Estimates only: a machine-learned model predicted what each named method would give, and no value below is a calculation or measurement. Some random noise has been added.

We consider substitutional In on the Si site at an interface site in the Sc/Si (001) stack (remark: an idealized interface), for which the ML-estimated DFT (r2SCAN) interface segregation energy (lowest-energy interface site minus semiconductor bulk site) is about -1.94 eV.
Method: ML-estimated DFT (r2SCAN); property: interface segregation energy; structure: substitutional In in the interfacial region of ZrAs/Si (111) (remark: an idealized interface); value: about -1.6 eV.
For a single Cl interstitial at the buried interface of a-Sc0.9Si0.1O1.55-covered Ge (001) (remark: an idealized interface; a learned potential made the glass), the minimum segregation energy (interface minus semiconductor interior, at the most favourable site) expected from ML-estimated DFT (r2SCAN) is -2.88 eV.
According to ML-estimated DFT (r2SCAN), the interface segregation energy (referenced to the dopant inside the semiconductor, negative if the best interface site attracts it) for a single Se atom replacing Ge at the interface of Ge (110) with an overlayer of Sb (remark: an idealized interface) equals about -1.64 eV.
For reference, the ML-estimated DFT (r2SCAN) minimum segregation energy (interface minus semiconductor interior, at the most favourable site) for a substitutional Te atom sitting between the Rh film and the Si (001) surface (remark: an idealized interface) is about -1.5 eV.
The ML-estimated DFT (r2SCAN) prediction for the interface segregation energy (lowest-energy interface site minus semiconductor bulk site) of an interface between NiSi and Ge (110) containing an interstitial Li atom (remark: an idealized interface) is -1.0 eV.
For a system consisting of an interstitial Cl atom at the interface of SrGe on Si (110) (remark: an idealized interface), the ML-estimated DFT (r2SCAN) segregation energy per atom (most stable interface position minus a position inside the semiconductor) is about -4.5 eV.
Here the segregation energy (minimum dopant energy over interface sites minus its energy within the semiconductor) for substitutional In sitting between the AuCu film and the Ge (110) surface (remark: an idealized interface) is given by ML-estimated DFT (r2SCAN) as -0.9 eV.
The ML-estimated DFT (r2SCAN) value of the segregation energy (best interface site versus semiconductor bulk, negative values favour pile-up) for Te at a site normally held by Si at the CuAl/Si (111) interface (remark: an idealized interface) is -2.21 eV.
